Estimated by a model fitted to DFT

orthorhombic Cu3Ge(001)/body-centered cubic V(110) | surrogate r2SCAN+rVV10 | work of separation W_sep 3.81 J m⁻²
matlockite-type CaHBr(001)/hexagonal ZnO(10-10) | surrogate r2SCAN+rVV10 | work of separation W_sep 0.35 J m⁻²
Ti-terminated Ti2GaC(0001) covered by Ni(001) | surrogate r2SCAN+rVV10 (remark: this method has passed no lab check, and failed one on pairs that react) | work of separation W_sep 5.42 J m⁻²
cubic LuPd(110)/trigonal NiTe2(0001) | surrogate r2SCAN+rVV10 | work of separation W_sep 1.99 J m⁻²
cubic GaSb(110)/orthorhombic Sc2Se3(001) | surrogate r2SCAN+rVV10 | work of separation W_sep 0.37 J m⁻²
tetragonal TiAl(001)/fcc Cu(110) | surrogate r2SCAN+rVV10 | work of separation W_sep 4.06 J m⁻²
P63/mmc Mg(0001) on Pm-3m LaPd3(110) | surrogate r2SCAN+rVV10 | work of separation W_sep 2.68 J m⁻²
B1 NdTe(100)/NaCl-type KI(100) | surrogate r2SCAN+rVV10 (remark: this method failed a lab check: work of separation) | work of separation W_sep 0.24 J m⁻²
C2/c NdB3O6(10-1) on P4mm PbTiO3(100) | surrogate r2SCAN+rVV10 | work of separation W_sep 1.19 J m⁻²
Pm-3m TbMg(110) on P6/mmm TaB2(10-11) | surrogate r2SCAN+rVV10 | work of separation W_sep 2.71 J m⁻²
cubic LiZn(100)/orthorhombic YGe3(010) | surrogate r2SCAN+rVV10 | work of separation W_sep 1.79 J m⁻²
β-gallia-structured Al2O3(100) covered by AgMg(110) | surrogate r2SCAN+rVV10 (remark: this method failed a lab check: a work of adhesion's change between two substrates) | work of separation W_sep 0.54 J m⁻²